Predictions of a model fitted to DFT for real and hypothetical materials:

| Compound | Method | Remark | Electron Schottky barrier [eV] |
|---|---|---|---|
| α-W(110)/MgRh₂O₄(100) interface | ML-r2SCAN+rVV10 with HSE06 band edges | this method failed a lab check | 1.64 |
| CoPt(001)/AlInN₂(100) [wurtzite (11-20)] interface | ML-r2SCAN+rVV10 with HSE06 band edges | this method failed a lab check | 0.66 |
| Ta(110)/Ca₂SnO₄(010) interface | ML-r2SCAN+rVV10 with HSE06 band edges | this method failed a lab check | 0.49 |
| Fm-3m ZrB12(110) on Fm-3m HfO2(110) | ML-r2SCAN+rVV10 with HSE06 band edges | this method failed a lab check | 1.56 |
| CoSi₂(111)/hexagonal MoS₂(0001) interface | ML-r2SCAN+rVV10 with HSE06 band edges | this method failed a lab check | 0.85 |
| BaPd(010)/CaO(100) interface | ML-r2SCAN+rVV10 with HSE06 band edges | this method failed a lab check | 1.50 |
| Pm-3m MgPd(110) on Pbam PbZrO3(100) | ML-r2SCAN+rVV10 with HSE06 band edges | this method failed a lab check | 1.68 |
| TiN(100)/BeS(110) interface, coincidence cell 2 | ML-r2SCAN+rVV10 with HSE06 band edges | this method failed a lab check | 0.78 |
| NbSe₂(0001)/AlN(0001)B interface, coincidence cell 2 | ML-r2SCAN+rVV10 with HSE06 band edges | this method failed a lab check | 4.26 |
| Ni₂Si(001)/Cu₂SiSe₃(010) interface | ML-r2SCAN+rVV10 with HSE06 band edges | this method failed a lab check | 0.73 |
| P63/mmc Co(0001) on Pmna PdP2O6(010) | ML-r2SCAN+rVV10 with HSE06 band edges | this method failed a lab check | 2.15 |
| YB₄(001)/Ba₃In₂O₆(001) interface | ML-r2SCAN+rVV10 with HSE06 band edges | this method failed a lab check | -0.32 |
| Ag₃Sn(100)/GaP(110) interface | ML-r2SCAN+rVV10 with HSE06 band edges | this method failed a lab check | 1.33 |
| RuO₂(110)/GaNbO₄(110) (C2/m) interface | ML-r2SCAN+rVV10 with HSE06 band edges | this method failed a lab check | 2.64 |
| P42/mnm RuO2(100) on I41/amd Mg2NF(001), fit 4 | ML-r2SCAN+rVV10 with HSE06 band edges | this method failed a lab check | 2.77 |
| MnPt(001)/RbLuS₂(101̄4) interface | ML-r2SCAN+rVV10 with HSE06 band edges | this method failed a lab check | 0.97 |
| ZrH₂(101)/BaAgP(0001) interface, coincidence cell 2 | ML-r2SCAN+rVV10 with HSE06 band edges | this method failed a lab check | 0.95 |
| Hf(101̄0)/AgGaSe₂(110) interface | ML-r2SCAN+rVV10 with HSE06 band edges | this method failed a lab check | 0.02 |
| Fm-3m Au(111) on F-43m HoAuSn(110) | ML-r2SCAN+rVV10 with HSE06 band edges | this method failed a lab check; 4f levels left out | 0.09 |
| LuIr₂(110)/rhombohedral LaAlO₃(101̄4) interface | ML-r2SCAN+rVV10 with HSE06 band edges | this method failed a lab check | 1.72 |
| Im-3m Nb(111) on F-43m BN(110) | ML-r2SCAN+rVV10 with HSE06 band edges | this method failed a lab check | 2.88 |
| ScB₂(112̄0)/BaSnO₃(100) interface | ML-r2SCAN+rVV10 with HSE06 band edges | this method failed a lab check | -0.68 |
| CuSe₂(010)/Rb₂PtCl₆(111) interface | ML-r2SCAN+rVV10 with HSE06 band edges | this method failed a lab check | 0.82 |
| Nb(110)/LuNbO₄(110) interface | ML-r2SCAN+rVV10 with HSE06 band edges | this method failed a lab check | 0.93 |
| Pnnm PtGe2(110) on Pm-3m CsCl(110) | ML-r2SCAN+rVV10 with HSE06 band edges | this method failed a lab check | 3.11 |
| P6/mmm YB2(11-20) on Fm-3m MgO(100) | ML-r2SCAN+rVV10 with HSE06 band edges | this method failed a lab check | 2.51 |
| RuB₂(110)/YSF(101̄0) interface | ML-r2SCAN+rVV10 with HSE06 band edges | this method failed a lab check | 0.94 |
| Cmcm NiB(010) on F-43m SiGe(110), fit 2 | ML-r2SCAN+rVV10 with HSE06 band edges | this method failed a lab check | 0.77 |
| Cu₃Sn(001)/Sr₂ZnN₂(001) interface | ML-r2SCAN+rVV10 with HSE06 band edges | this method failed a lab check | 0.80 |
| Mo₅Si₃(100)/B₆As(0001) interface | ML-r2SCAN+rVV10 with HSE06 band edges | this method failed a lab check | 1.31 |
| InTe(111)/CaSc₂O₄(001) interface | ML-r2SCAN+rVV10 with HSE06 band edges | this method failed a lab check | 1.95 |
| Nb₃Te₄(101̄0)/Ag₂BaGeS₄(001) interface | ML-r2SCAN+rVV10 with HSE06 band edges | this method failed a lab check | 0.60 |